Machine-learning estimates for possibly hypothetical materials

[ML-r2SCAN with HSE06 band edges] BP (110)/PdPb2 interface (remark: this method failed a lab check): Schottky barrier to the conduction band = 1.29 eV